Formula; Method; Remark; n-type Schottky barrier [eV]
MoNi4 on 4H-SiC(000-1); ML-r²SCAN with HSE06 band edges; this method failed a lab check; 1.32
TiAl on 4H-SiC(0001); ML-r²SCAN with HSE06 band edges; this method failed a lab check; 0.93
Nb3Sn on GaN(0001); ML-r²SCAN with HSE06 band edges; this method failed a lab check; 0.68
Ca5Ge3 on Ge(100); ML-r²SCAN with HSE06 band edges; this method failed a lab check; 0.49
Ta2Si on BAs(110); ML-r²SCAN with HSE06 band edges; this method failed a lab check; 1.39
Zr3Co on SiGe(110); ML-r²SCAN with HSE06 band edges; this method failed a lab check; 0.55
Tm on α-Ga2O3(0001); ML-r²SCAN with HSE06 band edges; "this method failed a lab check; 4f levels left out"; -0.01
PdAs2 on Ge(111); ML-r²SCAN with HSE06 band edges; this method failed a lab check; 0.63
RuO2 on GaN(000-1); ML-r²SCAN with HSE06 band edges; this method failed a lab check; 1.79
ReB2 on Ge(111); ML-r²SCAN with HSE06 band edges; this method failed a lab check; 0.56
ScIr on Ge(110); ML-r²SCAN with HSE06 band edges; this method failed a lab check; 0.39
ScNiSi on Ge(100); ML-r²SCAN with HSE06 band edges; this method failed a lab check; 0.36
LaNi3 on ZnO(10-10); ML-r²SCAN with HSE06 band edges; this method failed a lab check; -0.34
La5Si3 on InGaP2(001); ML-r²SCAN with HSE06 band edges; this method failed a lab check; 0.53
ScRh on BP(001); ML-r²SCAN with HSE06 band edges; this method failed a lab check; 0.87
Ni2Ge on ZnSe(001); ML-r²SCAN with HSE06 band edges; this method failed a lab check; 1.19